Estimates for ideal, clean interfaces

Q: What does surrogate r2SCAN+rVV10 give for ruthenium dioxide (100) (P42/mnm) covered by niobium(100) (Im-3m)?
A: The ideal work of separation is 5.51 J/m2.

Q: What does surrogate r2SCAN+rVV10 give for Ga2AsP(001) (P-4m2) [zincblende (100)] covered by CdZnTe2(001) (P-4m2) [zincblende (100)]?
A: The ideal work of separation is 0.65 J/m2.